Estimated by a model fitted to DFT

C (Fd-3m), Ag in interstitial configuration, q = -1, diamond-cubic by surrogate r2SCAN -> migration enthalpy 4.93 eV
HfO2 (Pca21), interstitially diffusing Sc with charge +1, polar orthorhombic by ML-estimated r2SCAN -> kinetic barrier to long-range diffusion 2.47 eV
ZnSe (F-43m), W migration by the vacancy mechanism, zinc-blende, on Zn's site, paired with a vacancy of Zn, charge -3 by ML-HSE06 -> hopping barrier for long-range diffusion 1.74 eV
fcc Pt, Ta on Pt moving with a neighbouring V_Pt by ML-estimated r2SCAN -> long-range migration barrier 1.46 eV
CdTe (F-43m), substitutional Sn on the Cd sublattice diffusing with a Cd vacancy in the 0 charge state, zinc-blende by estimated r2SCAN -> activation energy for migration 1.48 eV
GeO2, N(i) in the -3 charge state, rutile by ML-r2SCAN -> migration barrier 1.58 eV
Sc2O3, W_int(+2), bixbyite by surrogate HSE06 -> migration energy 2.4 eV
TiO2, Zn on Ti moving with a neighbouring V_Ti [-4], rutile by ML-predicted r2SCAN -> migration barrier 1.72 eV
BeO (P63mc), In_int, q = +3, wurtzite by surrogate r2SCAN -> rate-limiting migration barrier 1.81 eV
diamond-cubic silicon (Fd-3m), vacancy-mediated vanadium diffusion on the Si sublattice, 1+ charge state by ML-r2SCAN meta-GGA -> migration barrier 1.56 eV
AlN, Mn atom at an interstitial site, q = +2, wurtzite by ML-predicted r2SCAN -> activation energy for migration 1.82 eV
SiC (P63mc), interstitial In with charge +1, 4H by ML-predicted r2SCAN -> hopping barrier for long-range diffusion 2.24 eV
rhombohedral LaAlO3, mobile interstitial Ge [0] by ML-predicted HSE06 -> migration barrier 0.91 eV
NiSi (Pnma), N_Si–V_Si complex, orthorhombic by surrogate r2SCAN -> long-range migration barrier 1.6 eV
bulk 2H-tungsten(IV) sulfide, interstitial vanadium diffusion, +3 charge state by ML-r2SCAN meta-GGA -> migration barrier 1.41 eV
iridium, vacancy-mediated vanadium diffusion on the iridium sublattice by ML-r2SCAN meta-GGA -> migration barrier 2.27 eV